These calculated values have been blurred a little, so none is exact

crystal & system & theory & result \\
\hline
baddeleyite-type hafnium dioxide & Sn–Lu complex (Sn_Hf–Lu_Hf) & approximate HSE06 & pairing energy (positive = bound) for Lu_Hf¹⁺ + Sn_Hf⁰ → (Lu_Hf–Sn_Hf)¹⁺ 0.24 eV \\
sapphire (aluminium oxide) & Zn–Ga complex (Zn_Al–Ga_Al) & approximate HSE06 & pairing energy (positive = bound) for neutral pair from neutral constituents -0.1 eV \\